Estimates, from a fitted model

# ML-estimated band gap E_g [eV]; ML-estimated dielectric constant ε_∞
Cd5Ga0.25Al0.75InTe8: 1.54, 7.5
Cu2 Ge1 Na1 S4: 2.28, 5.9
NaGa(SO4)2: 6.58, 2.61
Rb1 Se4 Sn1 Tb1: 1.85, 5.5
Al0.2In1.8As3NO12: 4.13, 2.97
Li1 O6 Sc1 Te2 [No. 61]: 4.24, 3.86
Sb2S0.1Se2.9: 1.16, 15.4
Bi4BrCl1.2F1.8O4: 3.06, 5.4